{"formula": "TbB2HF10", "sg": "P21, no. 4", "xc": "ML-r2SCAN meta-GGA", "index of refraction": 1.403}
{"formula": "krautite MnHAsO4·H2O", "xc": "ML-r2SCAN+U and HSE06", "index of refraction": 1.634}
{"formula": "weberite Ca2Sb2O7", "xc": "ML-HSE06 hybrid DFT", "index of refraction": 1.85}
{"formula": "Li5CuSi3Pb2S11", "sg": "P-1, no. 2", "xc": "ML-r2SCAN meta-GGA", "index of refraction": 2.42}
{"formula": "K2CoCl4", "sg": "Pnma", "xc": "ML-r2SCAN+U and HSE06", "index of refraction": 1.582}
{"formula": "Al2Mg2SiO7", "sg": "Pcca, no. 54", "xc": "ML-r2SCAN meta-GGA", "index of refraction": 1.654}
{"formula": "C20H20CuN10O8", "sg": "P-1, no. 2", "xc": "ML-r2SCAN and r2SCAN+rVV10", "index of refraction": 1.72}
{"formula": "ScWTe4", "sg": "Pbcn", "xc": "ML-HSE06 hybrid DFT", "index of refraction": 3.84}
{"formula": "C6H6NBr", "sg": "P21/m, no. 11", "xc": "ML-r2SCAN meta-GGA", "index of refraction": 1.72}
{"formula": "HoBi2O4Cl", "sg": "P4/mmm", "xc": "ML-r2SCAN meta-GGA", "index of refraction": 2.25}
{"formula": "Na12P6W3Se23S", "sg": "C2", "xc": "ML-HSE06 hybrid DFT", "index of refraction": 2.30}
{"formula": "CrInZnSe4", "sg": "Imma, no. 74", "xc": "ML-r2SCAN and HSE06", "index of refraction": 2.88}
{"formula": "Ga3Cs12BSe12", "sg": "P-6m2, no. 187", "xc": "ML-HSE06 hybrid DFT", "index of refraction": 1.94}
{"formula": "Ta2NiSr3O9", "sg": "P1, no. 1", "xc": "ML-r2SCAN+U and HSE06", "index of refraction": 2.03}
{"formula": "ZnKPSe4", "sg": "P21/c, no. 14", "xc": "ML-r2SCAN meta-GGA", "index of refraction": 2.21}
{"formula": "SnSc2O5", "sg": "Cmcm, no. 63", "xc": "ML-r2SCANh, of the electrons alone, at long wavelengths", "index of refraction": 1.89}